Machine-learning estimates, not calculations

zircon (ZrSiO4), Zn on Zr's site next to a vacancy of Zr
functional: estimated HSE06
energy released by the reaction Zn_Zr(-1) + v_Zr(0) → Zn_Zr–v_Zr(-1): 1.01 eV

wurtzite AlN (space group P63mc), Sn-on-Al substitution as a nearest neighbour of Mn occupying one Al site
functional: ML-HSE06
binding energy with pair and constituents neutral: 3.01 eV

SiC (space group P63mc), Mo on interstitial sites, q = +2, 4H
functional: ML-estimated HSE06
hopping barrier for long-range diffusion: 3.17 eV

zincblende Si0.5Ge0.5, defect pair of antimony at the silicon position and a vanadium interstitial, modeled as an ordered alloy
functional: surrogate HSE
binding energy (neutral pair from neutral constituents, positive if bound): 0.37 eV